Machine-learning estimates, not calculations

[estimated r2SCAN+rVV10] ZrSiO₄ (100) (I4₁/amd)/Sm₂O₂Te (101) (I4/mmm): work of separation = 1.09 J/m²
[estimated r2SCAN+rVV10] Ti₅Si₄ (001) (P4₁2₁2)/K₂SnCl₆ (100) (Fm3̄m) (remark: this method failed a lab check: work of separation): work of separation = 1.24 J/m²
[estimated r2SCAN+rVV10] W (111) (Im3̄m)/IrGe₄ (101̄0) (P3₁21): work of separation = 3.82 J/m²
[estimated r2SCAN+rVV10] P63/mmc PtSb(10-11) on Fm-3m NaCl(100) (remark: this method failed a lab check: work of separation): work of separation = 0.42 J/m²
[estimated r2SCAN+rVV10] PdHg (111) (P4/mmm)/Ti₂N (110) (P4₂/mnm): work of separation = 4.07 J/m²
[estimated r2SCAN+rVV10] Fm-3m Cu(100) on Pbcn Rh2O3(100) (remark: this method failed a lab check: work of separation): work of separation = 2.46 J/m²
[estimated r2SCAN+rVV10] film of Sc (0001) on Pb-terminated PbTiO₃ (100) (remark: this method failed a lab check: a work of adhesion's change between two substrates): work of separation = 1.9 J/m²
[estimated r2SCAN+rVV10] SrPd₂ (110) (Fd3̄m)/Sr₂Ru₃O₁₀ (101̄) (C2/m): work of separation = 2.8 J/m²
[estimated r2SCAN+rVV10] Ba₃MgNb₂O₉ (112̄0) (P3̄m1)/SrGd₂O₄ (001) (Pnma): work of separation = 2.09 J/m²
[estimated r2SCAN+rVV10] Fm-3m Th(100) on P212121 Ag2SiO3(001) (remark: this method failed a lab check: work of separation): work of separation = 3.32 J/m²
[estimated r2SCAN+rVV10] Pm-3m VIr3(110) on F-43m TaRuSb(110) (remark: this method failed a lab check: work of separation): work of separation = 4.22 J/m²
[estimated r2SCAN+rVV10] R-3c Ti2O3(11-20) on Fm-3m MgS(100) (remark: this method failed a lab check: work of separation): work of separation = 0.67 J/m²
[estimated r2SCAN+rVV10] AgCl (100) (Fm3̄m)/BaSb₂O₆ (101̄2) (P3̄1m): work of separation = 0.7 J/m²
[estimated r2SCAN+rVV10] Fm-3m Cu(110) on P-3m1 HfTe2(0001): work of separation = 1.17 J/m²
[estimated r2SCAN+rVV10] La₂Hf₂O₇ (110) (Fd3̄m)/CdSe (110) (F4̄3m): work of separation = 0.51 J/m²
[estimated r2SCAN+rVV10] Cu₂SnTe₃ (010) (Imm2)/Ba₂ZnN₂ (110) (I4/mmm) (remark: this method failed a lab check: work of separation): work of separation = 0.89 J/m²